Formula, Space group, System, Functional, Remark, Result
trigonal Ga4Lu2O9, P-3c1, (10-11) surface plane, ML-DFT-r2SCAN, -, γ_surf 1.37 J/m2
ReO3 on 4H-SiC(000-1), -, -, ML-r2SCAN with HSE06 band edges, this method failed a lab check, Schottky barrier to the conduction band 2.09 eV
"junction between Al0.8125Ga0.1875As0.625P0.375 and In0.4375Al0.1875Ga0.375As, (001) orientation, at the in-plane lattice constant of InP", -, -, ML-HSE06 with spin–orbit coupling, this method failed a lab check, CBO (second layer relative to the first layer) -0.28 eV
orthorhombic trilithium hexafluorogallate, Pna2_1, vacant F site, ML-DFT-HSE06, further charges may be stable, (0/−1) thermodynamic transition level above the valence band edge 7.19 eV